Machine-learning estimates, not calculations

film of Fd-3m YIr2(111) on Pm-3m TaIr3(111) by ML-r2SCAN+rVV10 → ideal work of separation (W_sep) 4.42 J/m2
film of I-42d AgGaTe2(110) on I4/mmm Ba2PbO4(110) by ML-r2SCAN+rVV10 → ideal work of separation (W_sep) 0.82 J/m2